Values estimated by a neural network for possibly hypothetical materials:

Compound, Symmetry, Case, Method, Remark, Result
ordered Al0.875Ga0.125As, #216, arsenic-on-gallium antisite, ML-hybrid DFT (HSE06), further charges may be stable, donor level (0/+) above E_v 1.0 eV
crystalline W3ZrC4 on amorphous HfO2, -, -, ML-DFT (r2SCAN), a learned potential made the glass, unrelaxed work of separation 1.8 J m⁻²
cadmium scandium telluride CdSc2Te4, #227, -, ML-GW (G₀W₀@r2SCAN), -, predicted E_g 0.9 eV
silicon, #194, phosphorus on a lattice site, ML-hybrid DFT (HSE06), further charges may be stable, donor level (0/+) above E_v 0.9 eV
MgSr3Ru4O12, R3, -, ML-DFT (r2SCAN), -, heat of formation -2.0 eV/atom
TlHfO(SbO4), #33, (010) surface plane, ML-DFT (r2SCAN), -, IP 6.1 eV
amorphous Ti90Hf10 oxide, -, -, ML-DFT (r2SCAN), a learned potential made the glass, static dielectric constant ε_0 31
Sc5BeIn3Te9Se4, #62, at 300 K, ML-r2SCAN+rVV10, -, κ_lat without phonon-isotope scattering 1.5 W/(m K)
cubic BaSnO3(100)/cubic Ca4Al6O13(100), -, -, ML-r2SCAN+rVV10 with HSE06 band edges, -, valence band offset ΔE_v (positive if lower in Ca4Al6O13) 0.4 eV
Gd2H2I3Cl, #156, -, ML-r2SCAN+rVV10, -, hole effective mass 1.4 m_0
CuSrFe4O8, P-31m, -, ML-r2SCAN+U, -, electron band mass 8 m_0
Cr3O2F4, Pm, -, ML-hybrid DFT (HSE06), -, predicted E_g 2.5 eV
barium orthotitanate, #62, -, ML-hybrid DFT (HSE06), -, predicted E_g 5.8 eV
YGaFe2Si3PbO13, #2, temperature: 300, ML-DFT (r2SCAN), -, "isotopically pure average lattice thermal conductivity at 300 K (r2SCAN, BTE) 2.1 W/(m K)"
MnScTiO5, P212121, -, ML-r2SCAN+U, -, predicted E_g 1.6 eV
yttrium vanadium bismuth oxide YVBiO6, #12, -, "ML-HSE06, on the structure from r2SCAN+U", -, HSE06 electronic dielectric constant 4.8
ordered ZnSiAs0.5P1.5, #5, -, ML-DFT (r2SCAN), -, high-frequency dielectric constant ε_∞ (r2SCAN) 10
AlCdBS3, #9, -, ML-DFT (r2SCAN), -, high-frequency dielectric constant ε_∞ (r2SCAN) 5.9
Mg4Ni3Ag intermetallic, #123, -, ML-DFT (r2SCAN), -, predicted E_g 0.0 eV
a-Si0.71Al0.22Y0.07O0.796N0.706, -, -, ML-r2SCAN+rVV10, a learned potential made the glass, mass density (ρ) 3.1 g/cm^3
amorphous 33.9Ta2O5·23.6La2O3·42.5SiO2, -, -, ML-DFT (r2SCAN), a learned potential made the glass, formation energy per atom -3.2 eV/atom
calcium palladium fluoride Ca2PdF8, #12, -, ML-DFT (r2SCAN), without LO-TO splitting, highest-frequency Γ mode without LO–TO splitting 619 cm⁻¹
W, Pm-3n, dilute Bi solute, ML-DFT (r2SCAN), -, solution energy relative to the elemental solute 3.9 eV
Gd2Cu9Sn4B2O18, #146, -, "ML-r2SCAN+U, with HSE06's ε∞", -, static ε_r 11